SnAs3 (Pnnm), Te on As's site; ML-HSE06 (remark: further charges may be stable); donor level (0/+1) above Ev 0.79 eV
Ta₂Pd₃S₈ (Pbam, No. 55), molybdenum-for-tantalum substitution; ML-HSE06 (remark: further charges may be stable); donor level (0/+1) above Ev 0.82 eV